Crystal & Space group & Case & Theory & Remark & Result \\
\hline
glassy Ge23Te32Ga4S41 & - & - & ML-r2SCAN with HSE06's shift & a learned potential made the glass; this method failed a lab check & predicted Tauc optical gap 0.95 eV \\
AlCrS3 (111) surface & Pnma, No. 62 & from the bulk band edges & ML-r2SCAN meta-GGA & - & ionization energy 6.49 eV \\
1L-TiS3 on a PdTe2 electrode & - & - & ML-r2SCAN+rVV10 with HSE06 band edges & this method failed a lab check & electron barrier height 0.34 eV \\
NaNb0.5Ta0.5O3/KSb0.25Nb0.75O3, (001) orientation, at the in-plane lattice constant of BaTiO3 & - & - & an ML model of a dielectric-dependent hybrid + SOC & this method failed a lab check & conduction band step from NaTa0.5Nb0.5O3 to KNb0.75Sb0.25O3 -0.51 eV \\
Mg4Si2S7 & R-3, No. 148 & - & ML-rev-vdW-DF2 & - & predicted band gap Eg 2.53 eV \\
Rb3SrLu2V3O19 & Cmc21 & - & ML-r2SCAN+U & - & effective mass of a hole (m*h) 13.4 m_0 \\
Al0.3125In0.6875P/ZnTe0.3125S0.6875, (110) orientation, at the in-plane lattice constant of InP & - & - & ML-HSE06 + SOC & this method failed a lab check & valence band step from ZnS0.6875Te0.3125 to In0.6875Al0.3125P -0.11 eV \\
Sc2Sn2O7 & C2/m & (131) surface, from the bulk band edges & ML-HSE06 hybrid DFT & - & ionization energy 8.20 eV \\
amorphous W39Ge38Al23 oxide & - & - & ML-r2SCAN with HSE06's shift & a learned potential made the glass; this method failed a lab check & predicted Tauc optical gap 4.40 eV \\
film of C2/m Ti8Se3 (001) on Pm-3m BaNbO3 (111) & - & - & ML-r2SCAN+rVV10 & this method failed a lab check & interfacial work of separation 2.73 J/m² \\
ZrO2 covered by Ru3Hf, with 2 O/nm² at the interface & - & - & ML-r2SCAN meta-GGA & a learned potential made the glass; this method failed a lab check & effective metal work function 4.21 eV \\
OsSbO5 & P21/c & (10-2) surface & ML-RPBE & - & H adsorption energy (RPBE) -1.52 eV \\
LiTaIr2 (211) surface & Fm-3m, No. 225 & - & ML-r2SCAN meta-GGA & - & work function Φ 3.91 eV \\
Li3Cu6Ag4BI16 & P1, No. 1 & - & ML-r2SCAN meta-GGA & - & predicted band gap Eg 1.78 eV \\
Li3Lu7TaBi2Sb2 & P-3m1, No. 164 & - & ML-r2SCAN meta-GGA & - & incompressibility 60 GPa \\
glassy As18Ge5Se43Te34 & - & - & ML-r2SCAN+rVV10 & a learned potential made the glass & mass density ρm 4.90 g cm⁻³ \\
CaOs2O6 & P42/mnm, No. 136 & - & ML-r2SCANh & without LO-TO splitting & ω_max(Γ) 803 cm^-1 \\
Pd3Ge2 (110) surface & Cmcm, No. 63 & - & an ML model of the study of adsorption in HSE06 (starting from r2SCAN's structures) & - & DFT-HSE06 adsorption energy of atomic hydrogen -0.15 eV \\
glassy 70Ta2O5–22Bi2O3–8Al2O3 (mol%) & - & - & ML-r2SCAN+rVV10 & a learned potential made the glass & Young's modulus 81 GPa \\
P-3m1 CaMg2N2 (0001)/P3221 SiO2 (10-10) stack, lattice match 2 & - & - & ML-r2SCAN+rVV10 with HSE06 band edges & - & valence band step from SiO2 to CaMg2N2 3.47 eV \\
amorphous Si63La33Al4 oxynitride with 93% N & - & - & ML-r2SCAN+rVV10 & a learned potential made the glass & ΔEf -1.50 eV/atom \\
potassium pentavanadate (K3V5O14) & P-1, No. 2 & - & ML-r2SCAN meta-GGA & - & high-frequency dielectric constant ε∞ (r2SCAN) 3.64 \\
NaCd2GaS4 (110) surface & I-42m, No. 121 & - & ML-r2SCAN meta-GGA & - & γ_surf 0.45 J/m² \\
PbGe0.75Ti0.25O3/PbTiO3, (001) orientation, at the in-plane lattice constant of Ca0.5Pb0.5Zr0.5Ge0.5O3 & - & - & an ML model of a dielectric-dependent hybrid + SOC & this method failed a lab check & conduction band step from PbTi0.25Ge0.75O3 to PbTiO3 0.02 eV \\